However they are worded, all statements below give machine-learned estimates of the named method's results, not calculations or measurements. Some random noise has been added.

The binding energy (positive if they attract) (between neutral defects) that surrogate HSE06 assigns to a phosphorus atom occupying a sulfur lattice site next to a boron interstitial defect (P(S)–B(i)) in 2H-molybdenum disulphide (No. 194) is 2.1 eV.
Turning to Tl (0001) on scheelite-type BaWO4 (001) with manganese at an areal density of 8.7 nm^-2 trapped beneath the film (remark: not checked against measurements), the surrogate r2SCAN relaxed separation work amounts to 0.22 J m-2.
Surrogate HSE06 pair binding energy (positive = bound) for neutral defects for Na in an interstitial position neighboring N replacing O (Na_i–N_O) in antiferrodistortive strontium titanium trioxide: 2.83 eV.
[surrogate r2SCAN] The best-site segregation energy (interface minus semiconductor interior) for a single lithium interstitial at the Lu3Si5/Si (111) interface (remark: an idealized interface) is about 0.0 eV.
For a pair made of a Sc interstitial defect and Hf substituting for Ge in zinc-blende SiGe (F-43m, ordered alloy), the surrogate HSE06 binding energy (positive if they attract) (between neutral defects) is 1.60 eV.
Method: surrogate r2SCAN; property: minimum segregation energy (interface minus semiconductor interior, at the most favourable site); structure: interstitial zinc at the interface of SiGe (001) with an overlayer of CoSi (remark: an idealized interface); value: -2.47 eV.
What does surrogate HSE06 give for the complex binding energy (positive means attraction) for neutral defects of a complex of an interstitial Li atom and an interstitial Ti atom in 4H-carborundum? 0.84 eV.
What does surrogate HSE06 give for the binding energy Eb (neutral defects, isolated defects minus complex) of the F_{i}-Ba_{Ge} complex in quartz-type germanium oxide? about 1.9 eV.
We consider a defect pair of substitutional Sn and substitutional Te (SnGe–TeGe) in α-Ge, for which the surrogate HSE06 association energy for neutral pair from neutral constituents (> 0 is attractive) is 0.3 eV.
We report the surrogate HSE06 binding energy (positive if they attract) (between neutral defects) for a Ga dopant on a B site neighboring Fe at an interstitial site (Ga_{B}–Feᵢ) in zinc-blende BN as about 0.97 eV.
What does surrogate HSE06 give for the binding energy (neutral pair from neutral constituents, > 0 is attractive) of the Mg_Ge–Scᵢ center in zincblende SiGe (F4̄3m, long-range-ordered alloy)? about 2.8 eV.
